Q: What does ML-r²SCAN give for Zr2RuGe2 in No. 12?
A: The plasma energy is 2.58 eV.

Task: estimate the ML-r²SCAN result for LaAu6Ga4 in No. 187.
Answer: plasma energy 4.83 eV

Task: estimate the ML-r²SCAN result for CaGd3Co20P12 in Pnma.
Answer: plasma energy 1.35 eV

Task: estimate the ML-r2SCAN, from the Fermi surface result for Y3Cu in No. 62.
Answer: mean plasma frequency 1.43 eV

Task: estimate the ML-r²SCAN result for CoIr4Ru2Pt in P3m1.
Answer: plasma energy 5.70 eV

Task: estimate the ML-r²SCAN result for ScSbSi in No. 11.
Answer: plasma energy 3.51 eV

Q: What does ML-r²SCAN give for AlNiZn2 in No. 99?
A: The plasma energy is 6.59 eV.

Task: estimate the ML-r²SCAN result for GaZn14Ag in No. 123.
Answer: plasma energy 8.85 eV

Task: estimate the ML-r²SCAN result for MnCo4In11 in No. 10.
Answer: plasma energy 2.21 eV

Task: estimate the ML-r2SCAN+rVV10 result for Mn16Te3Se21O8 in No. 40.
Answer: plasma energy 1.31 eV

Q: What does ML-r²SCAN give for MgFeAl2 in Cmcm?
A: The plasma energy is 3.30 eV.

Task: estimate the ML-r²SCAN result for ordered LaGa0.5Al0.5 in No. 225.
Answer: plasma energy 3.60 eV

Task: estimate the ML-r²SCAN result for ordered EuCo6As0.5P3.5 in No. 150.
Answer: plasma energy 1.41 eV

Q: What does ML-r²SCAN give for Er5Os3Ag2 in No. 8?
A: The plasma energy is 2.51 eV.

Task: estimate the ML-r²SCAN result for La10Zn6Cd4Sn9Bi6 in No. 129.
Answer: plasma energy 2.54 eV

Task: estimate the ML-r²SCAN result for NbCr8Al3 in No. 156.
Answer: plasma energy 2.27 eV

Q: What does ML-r²SCAN give for Co3Pb2Se2 in No. 166?
A: The plasma energy is 1.56 eV.

Task: estimate the ML-r2SCAN+rVV10 result for AgInSrTe3 in No. 63.
Answer: plasma energy 0.92 eV

Q: What does ML-r²SCAN give for Ni2Rh7 in No. 162?
A: The plasma energy is 5.72 eV.

Q: What does ML-r²SCAN give for NiAsTe in Pmn21?
A: The plasma energy is 4.59 eV.

Task: estimate the ML-r²SCAN result for Ca8Pd2Fe3 in No. 12.
Answer: plasma energy 1.93 eV

Q: What does ML-r²SCAN give for TmAgGe in No. 189?
A: The plasma energy is 1.34 eV.

Q: What does ML-r²SCAN give for V2AlPt3 in Cmmm?
A: The plasma energy is 2.98 eV.

Q: What does ML-r²SCAN give for ordered Ba0.5Ca0.5Pt5 in No. 47?
A: The plasma energy is 4.72 eV.